Surrogate-model predictions

Compound, Space group, System, Method, "Binding energy of the complex (As_Ga^• + Ni_i^× → (As_Ga-Ni_i)^•, positive if bound) [eV]"
zinc-blende GaAs, F-43m, pair made of a Ni interstitial defect and antisite As on the Ga sublattice, ML-HSE, 0.26